Approximate values: calculated results with some random noise added.

Note that the approximate HSE06 (-1/-3) charge transition level above the VBM for B_Be in wurtzite beryllia is 8.77 eV.
The (+2/+1) charge transition level above the VBM obtained with approximate PBE0 for a nearest-neighbor Si_Hf–Si_Hf pair in ordered Hf0.5Zr0.5O2 (Pc, alloy with ordered site occupancy) (remark: the host may rearrange around Si_Hf–Si_Hf(+2)) is 0.94 eV.
Modelling a nearest-neighbor C_Si–Na_i pair in low quartz (silicon dioxide) (remark: C_Si–Na_i can rearrange into a lower defect) with approximate HSE06, one finds that the (+1/0) charge transition level above the VBM is about 5.83 eV.
Within the approximate HSE06 approximation, the (+1/0) charge transition level above the VBM for a nearest-neighbor Al_Sc–Zr_Sc pair in cubic scandium(III) oxide (Ia-3) takes the value about 5.1 eV.
If you need the (+1/-1) charge transition level above the VBM for a nearest-neighbor Zr_Y–O_i pair in C-type yttrium(III) oxide, approximate PBE0 gives about 1.5 eV.
The approximate r2SCAN result for the (+2/+1) charge transition level above the VBM of Hf on Al's site next to N on O's site in α-Al2O3 (R-3c) is 0.53 eV.
